Machine-learning estimates for known or invented materials (not simulated directly).

[ML-r2SCAN+rVV10] amorphous Hf43Al18S39 (remark: a learned potential made the glass): mass density = 8.84 g/cm³
[ML-r²SCAN] a-Co66Fe21B13 (remark: a learned potential made the glass): mass density = 8.28 g/cm³